Estimates, from a fitted model

Columns: ML-estimated shear modulus μ [GPa]; ML-estimated volume per atom [Å³]; ML-estimated enthalpy of formation from the elements [eV per atom]
TaZrGaN | 104, 14.54, -1.12
CaHF3 | 23.1, 11.75, -3.24
Be0.98Zn0.02O | 147, 7.12, -3.13
V2Al17.17H3.03 | 52, 14.86, -0.11
TiC0.14N0.86 | 194, 9.73, -1.69
K2TiH6 | 17.0, 12.62, -0.34
Ti5Fe6Mo3 | 82, 13.70, -0.22
Ti3Si0.62Ge0.38C2 | 135, 12.08, -0.90
Pt0.02Ru0.98 | 189, 13.62, 0.00
Al(RuB)2 | 127, 10.48, -0.48
Rh0.2Pt0.8 | 75, 14.79, 0.03
Cs6Ag5Bi10IrS22 | 17.1, 27.4, -0.56
Si0.91Al0.09O1.984H0.019 | 47.2, 13.12, -3.13
YAu2Ge2 | 28.4, 19.20, -0.51
H27N9Na2Ta7 | 23.4, 9.48, -0.35
CeRu2B2C | 90, 12.45, -0.55
Fm-3m ZrO0.2338N0.7013 | 134, 12.18, -2.16
Nb2Fe17 | 82, 12.49, -0.05
KI0.25Br0.75 (No. 225) | 7.1, 38.2, -1.94
Ga6P | 35.9, 20.3, -0.13
MnTiNi2Sb2 (No. 216) | 54, 17.35, -0.48
CaCuC2O6 | 37.1, 10.84, -1.88
P2Pd3 (No. 36) | 39.4, 14.54, -0.54
LiCdF3 | 29.7, 11.72, -2.69
TlBr3 (thallium tribromide) | 5.7, 33.8, -0.58
ZrNiFe | 63, 14.59, -0.36
SOF2 (thionyl fluoride) | 3.64, 16.27, -1.56
BaLa4O9Sn | 54, 16.36, -3.36
P0.6V0.4Au2 | 26.6, 16.82, -0.09
CsCuF3 | 16.4, 16.98, -2.37
SrGd2Fe2O7 | 73, 12.50, -2.90
Pd3Sn4 | 35.8, 20.2, -0.52